Surrogate-model predictions

monoclinic HfO2 (P2_1/c), diffusion of interstitial Si, +2 charge state / surrogate DFT-HSE06 / migration barrier: 2.79 eV